A machine-learned model estimated all of the following values to approximate the stated functional; they are not calculations or measurements. Some random noise has been added.

We consider sulfur occupying one Ge site where Y3Si5 meets Ge (100) (remark: an idealized interface), for which the ML-DFT (r2SCAN) segregation energy (best interface site versus semiconductor bulk, negative values favour pile-up) is -4.36 eV.
The ML-hybrid DFT (HSE06) number for the binding energy (positive if they attract) (between neutral defects) of interstitial Cl next to interstitial Zn in β-Ga2O3 (C2/m) is about 2.4 eV.
Evaluating the association energy for neutral defects (energy cost of separating the pair) for Re on Ge's site next to interstitial Ti in diamond-cubic Ge (Fd-3m) with ML-hybrid DFT (HSE06) gives about 2.1 eV.
The ML-hybrid DFT (HSE06) binding energy (drop in energy from two distant neutral defects to one neutral pair) for the magnesium-on-Te substitution and an adsorbed sodium atom side by side in monolayer MoTe2 is 1.32 eV.
With exchange and correlation described by ML-hybrid DFT (HSE06), the E$_{bind}$ for neutral defects (positive if bound) for the tungsten–boron complex (W$_\text{Si}$–B$_\text{i}$) in diamond cubic Si (Fd$\bar{3}$m, no. 227) is about 4.53 eV.
ML-r²SCAN+rVV10 puts the impurity-modified work of separation for an overlayer of TiAl (101) on olivine-type BeAl2O4 (101) with zirconium at a dose of 7.1e14 cm^-2 at the buried interface (remark: this method failed a lab check: a work of adhesion's change between two substrates) at 2.4 J m-2.
In the ML-hybrid DFT (HSE06) description of the Ag interstitial adjacent to an O interstitial in ferroelectric orthorhombic hafnia, the complex binding energy (neutral defects, > 0 is attractive) is 3.5 eV.
This section concerns niobium at an interstitial site attached to the vacancy-dopant cluster Se4V in Ge (remark: all defects neutral), whose incremental interstitial binding energy in ML-hybrid DFT (HSE06) is about 2.3 eV.
For a substitutional beryllium atom sitting between the HfGe film and the Ge (110) surface (remark: an idealized interface), the dopant segregation energy (best interface site relative to the semiconductor interior, negative if the interface is preferred) expected from ML-DFT (r2SCAN) is about -0.4 eV.
The short answer is that the ML-DFT (r2SCAN) dopant segregation energy for an extra molybdenum atom between lattice sites at the junction of BaGe and Si (100) (remark: an idealized interface) is about -0.7 eV.
